Calculated results with some random noise added

quartz (SiO2) [P3221, no. 154], fluorine–hafnium complex (FO–HfSi) / approximate HSE06 / binding energy E_b (Fermi energy at mid-gap, energy released on pairing): 1.23 eV
rutile GeO2 [P42/mnm, no. 136], silicon–vacancy complex (SiGe–VGe) / approximate HSE06 (remark: the host may rearrange around Si_Ge–v_Ge(0); Si_Ge–v_Ge can rearrange into a lower defect; v_Ge(0) can rearrange into a lower defect; the host may rearrange around v_Ge(0); v_Ge can rearrange into a lower defect) / binding energy E_b (Si_Ge⁰ + V_Ge⁰ ⇌ (Si_Ge–V_Ge)⁰, energy released on pairing): -0.1 eV
Si, antimony–silicon complex (Sb_Si–Si_i) / approximate HSE06 / binding energy E_b (Sb_Si⁺ + Si_i⁺ ⇌ (Sb_Si–Si_i)²⁺, energy released on pairing): -0.58 eV
Ge, sulfur–sulfur complex (SGe–SGe) / approximate HSE06 / binding energy E_b (S_Ge⁺ + S_Ge⁺ ⇌ (S_Ge–S_Ge)²⁺, energy released on pairing): 1.86 eV